Neural-network predictions for materials that may not exist (not simulated directly):

Task: estimate the ML-r2SCAN with HSE06 band edges result for H at an interstitial site (H_i) in LaMg2NbN4 (space group Pmn21, orthorhombic) (at the defect's most favorable μ limit) (remark: further charges may be stable).
Answer: formation energy with Fermi level at valence band top (charge +1) -0.96 eV

Q: What does ML-r²SCAN give for DyRu4B4 (space group I41/acd)?
A: The density is 9.8 g/cm³.

Task: estimate the ML-HSE result for K9Rb3Ga8P12 (space group P63/mmc, hexagonal).
Answer: estimated band gap with spin-orbit coupling 1.55 eV

Q: What does ML-r²SCAN give for Ti2CuAu2 (space group Cm, monoclinic)?
A: The elastic constant (C66) is 92.0 GPa.

Task: estimate the ML-r2SCAN+rVV10 with HSE06 band edges result for I4/mmm Na2HgO2 (001) with a Pa-3 MgSe2 (100) overlayer.
Answer: conduction offset (film less substrate) -0.61 eV

Q: What does ML-r²SCAN give for Al3Zn3Ga6Co5Ni10 (space group F-43m, cubic)?
A: The states at Fermi level is 0.392 per eV per atom.

Q: What does ML-r²SCAN give for Ti2PdAu6 (space group C2/m, monoclinic)?
A: The reflectance (633 nm) is 53.0 %.

Q: What does ML-r2SCAN+rVV10 with HSE06 band edges give for a Fm-3m Al (111) contact to P63/mmc Na3P (10-10), lattice match 2 (remark: this method failed a lab check)?
A: The hole barrier is 1.16 eV.

Q: What does ML-r2SCAN+rVV10 give for CsLiMn14Zn7Te22 (space group Cm, monoclinic)?
A: The lead of parallel spins over the best other order is -163 meV per magnetic atom.

Task: estimate the ML-r2SCAN+rVV10 result for CaLa3Te4 (space group R-3m).
Answer: states at Fermi level 0.520 per eV per atom

Task: estimate the ML-PBEsol+U result for Sr3CuIrO6 (space group C2/c, monoclinic).
Answer: total infrared intensity 6246 km/mol

Task: estimate the ML-r²SCAN result for Ti2Rh9Pd (space group P4/mmm, tetragonal).
Answer: sunlight absorbed by an opaque piece 26.6 %